# Properties predicted by machine learning for materials that may not exist (not calculations)

monoclinic C<sub>14</sub>H<sub>8</sub>CuN<sub>8</sub> (Cc) by ML-r²SCAN+rVV10 -> hole density-of-states effective mass 10 m0
KLi2BN2 (I4/mmm) by ML-DFT-r2SCAN -> hole density-of-states effective mass 4 m0
monoclinic BiSr<sub>7</sub>Na<sub>7</sub>O<sub>12</sub> (P2<sub>1</sub>/c) by ML-DFT-r2SCAN -> hole density-of-states effective mass 4 m0
monoclinic Ta<sub>2</sub>GaO<sub>5</sub>N (Cm) by ML-r²SCAN+U -> hole density-of-states effective mass 5 m0
CuFe2I8 (C2/m) by ML-r²SCAN+U+rVV10 -> hole density-of-states effective mass 3.1 m0
SrAgScSe3 (P21/m) by ML-r²SCAN+rVV10 -> hole density-of-states effective mass 1.1 m0
monoclinic TlLiRbF<sub>5</sub> (C2/c) by ML-DFT-r2SCAN -> hole density-of-states effective mass 13 m0
monoclinic YKCs<sub>2</sub>Br<sub>6</sub> (P2<sub>1</sub>/c) by ML-r²SCAN+rVV10 -> hole density-of-states effective mass 12 m0
Tl2ReI5Cl (I4mm) by ML-r²SCAN+rVV10 -> hole density-of-states effective mass 2.0 m0
monoclinic MnTl<sub>2</sub>Sb<sub>2</sub>Au<sub>4</sub>S<sub>10</sub> (Pc) by ML-r²SCAN+rVV10 -> hole density-of-states effective mass 2.5 m0
monoclinic TlLaGe<sub>2</sub>O<sub>6</sub> (C2/c) by ML-DFT-r2SCAN -> hole density-of-states effective mass 6 m0
monoclinic VN<sub>2</sub>F<sub>2</sub> (C2/m) by ML-r²SCAN+rVV10 -> hole density-of-states effective mass 21 m0